Please note that all values here are machine-learned estimates of the indicated method's results, not actual calculations or measurements. Some random noise has been added.

For reference, the surrogate r²SCAN segregation energy per atom (most stable interface position minus a position inside the semiconductor) for Zn at an interstitial site located at the Si(110)/Ta boundary (remark: an idealized interface) is -2.8 eV.
With exchange and correlation described by surrogate r²SCAN, the segregation energy per dopant atom for an interstitial Zr atom located at the SiGe(100)/Ru (hcp) boundary (remark: an idealized interface) is -3.1 eV.
For the PdSn3 (relaxed from COD 1536193)/Si(100) interface with an interstitial Pt atom (remark: an idealized interface), the segregation energy per dopant atom at the surrogate r²SCAN level of theory is about -3.1 eV.
The segregation energy obtained with surrogate r²SCAN for a single Sb atom replacing Si at the boundary between SiGe(100) and a film of a-Ti0.6Zn0.4O1.6 (remark: an idealized interface; a learned potential made the glass) is about -0.4 eV.
Checked the surrogate r²SCAN segregation energy (energy change on moving the dopant from inside the semiconductor to its most stable interface site) for Ti2AlN on Si(100) with an extra Ag atom between lattice sites at the interface (remark: an idealized interface) and got about -1.8 eV.
The surrogate r²SCAN value of the interfacial dopant segregation energy for the As-on-Si substitution in the interfacial region of Zr5Pb3/Si(100) (remark: an idealized interface) is -1.42 eV.
For the interface segregation energy (referenced to the dopant inside the semiconductor, negative if the best interface site attracts it) for one Mo atom in an interstitial position at the interface that Si(110) forms with IrSn2 (remark: an idealized interface), the surrogate r²SCAN value is about -1.92 eV.
According to surrogate r²SCAN, the interfacial segregation energy (energy at the preferred interface site, taking the semiconductor interior as zero) for the Se-on-Ge substitution in the interfacial region of Er3Si5 (AlB2 type with ordered vacancies)/Ge(100) (remark: an idealized interface) equals -3.38 eV.
The interfacial segregation energy for the Zn_Si substitutional defect at the junction of a-Hf0.6Mg0.4O1.6 and Si(100) (remark: an idealized interface; a learned potential made the glass), according to surrogate r²SCAN, is about -0.2 eV.
With surrogate r²SCAN, the solute segregation energy (energy with the dopant at its preferred interface site less that with it in the semiconductor) for one C atom in an interstitial position at the Si(100) face beneath a layer of TaNi3 (relaxed from COD 1522612) (remark: an idealized interface) is -2.4 eV.
